ML estimates for possibly hypothetical materials (not simulated directly).

Compound; Space group; Functional; Incompressibility [GPa]
cubic nickel rhodium phosphide (NiRh₃P₈); #221; ML-DFT-r2SCAN; 172
orthorhombic MoVBC; #63; ML-DFT-PBEsol; 328